* LaScO$_3$(100) with an In(101) overlayer: ML-r2SCAN+rVV10 (remark: this method failed a lab check) work of adhesion (at most twice the metal's surface energy) 0.78 J/m²
* YB$_6$Sb$_3$Cl$_3$O$_{12}$F$_3$ (#1): ML-r2SCAN largest clamped film e31f 0.296 C/m²